Surrogate-model predictions

Substitutional S complexed with a Co interstitial (S(Si)–Co(i)) in Si was studied in estimated HSE06, where its binding energy (positive if they attract) (S_Si(0) + Co_i(0) → S_Si–Co_i(0)) equals 0.98 eV.

Within ML-HSE06, P on Al's site next to a vacancy of O in θ-Al2O3 (space group C2/m) is found to have a binding energy (positive if they attract) (P_Al(-2) + v_O(-1) + e⁻ → P_Al–v_O(-4)) of 1.88 eV.

Within estimated HSE06, As on Ga's site next to interstitial Ga in beta-Ga2O3 (space group C2/m) is found to have a binding energy (positive if they attract) (As_Ga(0) + Ga_i(+1) + 2 e⁻ → As_Ga–Ga_i(-1)) of 1.1 eV.

Within estimated HSE06, a C substitutional on O complexed with a Ge substitutional on Zn (C(O)–Ge(Zn)) in ZnO (remark: shallow levels aren't counted) is found to have a transition level above valence band (+1/0) of 2.3 eV.

N(i) diffusion in rutile GeO2 (charge state +3) was studied in ML-predicted r²SCAN, where its migration barrier equals 1.15 eV.

Within ML-HSE06, an As substitutional on Ge complexed with a P substitutional on Ge (As(Ge)–P(Ge)) in zinc-blende SiGe (compositionally ordered alloy) is found to have a binding energy (positive if they attract) (between neutral defects) of 0.02 eV.

Mg on O's site next to interstitial Cl in MgO (space group Fm-3m) was studied in ML-estimated HSE06, where its binding energy (positive if they attract) (Fermi level at mid-gap) equals 1.57 eV.

Within estimated HSE06, As on O's site next to Zn on Si's site in HfSiO4 (space group I41/amd) (remark: shallow levels aren't counted) is found to have a transition level above valence band (-2/-3) of 4.4 eV.

A Cu substitutional on Zn complexed with a P substitutional on Zn (Cu(Zn)–P(Zn)) in ZnSe was studied in ML-estimated HSE06 (remark: shallow levels aren't counted), where its transition level above valence band (+1/0) equals 0.26 eV.

Hf(i) diffusion in zircon-type ZrSiO4 (charge state +4) was studied in surrogate r²SCAN, where its migration barrier equals 1.09 eV.

A B-on-N antisite defect complexed with a Sc substitutional on B (B(N)–Sc(B)) in h-BN was studied in surrogate HSE06 (remark: shallow levels aren't counted), where its transition level above valence band (0/-1) equals 3.31 eV.

Within ML-predicted HSE06, a Sr substitutional on Ga complexed with a vacancy on the Sb sublattice (Sr(Ga)–V(Sb)) in GaSb is found to have a binding energy (positive if they attract) (Fermi level at the valence band's top) of 1.17 eV.

A Be substitutional on In complexed with a Sn substitutional on In (Be(In)–Sn(In)) in InGaZnO4 (space group P2/m) (compositionally ordered alloy) was studied in ML-predicted HSE06, where its binding energy (positive if they attract) (Be_In(+1) + Sn_In(+1) → Be_In–Sn_In(+2)) equals -0.2 eV.

A Cd substitutional on Al complexed with a N interstitial (Cd(Al)–N(i)) in AlN was studied in surrogate HSE06, where its binding energy (positive if they attract) (Fermi level at the conduction band's bottom) equals -1.16 eV.

Within ML-HSE06, a C substitutional on In complexed with a vanadium interstitial in CuAu-type InGaAs2 (compositionally ordered alloy) is found to have a binding energy (positive if they attract) (C_In(+1) + vanadium_i(+1) + e⁻ → C_In–vanadium_i(+1)) of 0.64 eV.

Mo on Hf's site next to Sr on Hf's site in monoclinic HfO2 (space group P21/c) was studied in surrogate HSE06, where its binding energy (positive if they attract) (Mo_Hf(-1) + Sr_Hf(-2) → Mo_Hf–Sr_Hf(-3)) equals -0.34 eV.

Within ML-estimated HSE06, a Be substitutional on Si complexed with a Ni interstitial (Be(Si)–Ni(i)) in zinc-blende SiC is found to have a binding energy (positive if they attract) (Fermi level at mid-gap) of 2.23 eV.

Within surrogate HSE06, a Mn substitutional on Al complexed with a Sn substitutional on Al (Mn(Al)–Sn(Al)) in rhombohedral perovskite LaAlO3 (remark: shallow levels aren't counted) is found to have a transition level above valence band (+2/+1) of 1.64 eV.

A Na substitutional on Zr complexed with a Mn interstitial (Na(Zr)–Mn(i)) in monoclinic ZrO2 (space group P2_1/c) was studied in estimated HSE06 (remark: shallow levels aren't counted), where its transition level above valence band (-2/-3) equals 4.3 eV.

Within surrogate r²SCAN, diffusion of the Zn(Ga)-V(Ga) complex in GaN (charge state -3) is found to have a migration barrier of 2.19 eV.

Within ML-estimated HSE06, an Al substitutional on Hf complexed with an As substitutional on O (Al(Hf)–As(O)) in HfZrO4 (space group Pc) (compositionally ordered alloy) (remark: shallow levels aren't counted) is found to have a transition level above valence band (+6/+4) of 1.18 eV.

Within ML-HSE06, a P substitutional on Sn complexed with a Cr interstitial (P(Sn)–Cr(i)) in rutile SnO2 (space group P4_2/mnm) is found to have a binding energy (positive if they attract) (P_Sn(+1) + Cr_i(+1) → P_Sn–Cr_i(+2)) of 0.44 eV.

A Be substitutional on W complexed with a vanadium interstitial in 2H-WS2 was studied in estimated HSE06 (remark: shallow levels aren't counted), where its transition level above valence band (+1/0) equals 0.06 eV.

Ca on Si's site next to La on Si's site in β-Si3N4 (space group P63/m) was studied in estimated HSE06 (remark: shallow levels aren't counted), where its transition level above valence band (+1/0) equals 0.82 eV.

W(i) diffusion in bixbyite Y2O3 (charge state +1) was studied in ML-estimated r²SCAN, where its migration barrier equals 1.84 eV.

Within ML-estimated r²SCAN, Ru(i) diffusion in zinc-blende BAs (charge state +1) is found to have a migration barrier of 1.93 eV.

Within ML-HSE06, Ga(i) diffusion in α-quartz SiO2 (charge state +1) is found to have a migration barrier of 0.35 eV.

Within surrogate HSE06, Cl on O's site next to Zr on La's site in hexagonal La2O3 (space group P-3m1) is found to have a binding energy (positive if they attract) (Cl_O(+3) + Zr_La(+1) → Cl_O–Zr_La(+4)) of 0.43 eV.

Cu(i) diffusion in GaAs (charge state +2) was studied in ML-r²SCAN, where its migration barrier equals 0.36 eV.

Ga on P's site next to Y on In's site in zinc-blende InP (space group F-43m) was studied in surrogate HSE06, where its binding energy (positive if they attract) (between neutral defects) equals 0.17 eV.

Within ML-predicted HSE06, a Mg substitutional on Mo complexed with a P substitutional on Mo (Mg(Mo)–P(Mo)) in 2H-MoS2 (space group P6_3/mmc) is found to have a binding energy (positive if they attract) (Mg_Mo(-2) + P_Mo(-1) → Mg_Mo–P_Mo(-3)) of -0.16 eV.

P on Sc's site next to interstitial Cl in cubic Sc2O3 (space group Ia-3) was studied in ML-HSE06 (remark: shallow levels aren't counted), where its transition level above valence band (+1/-1) equals 4.1 eV.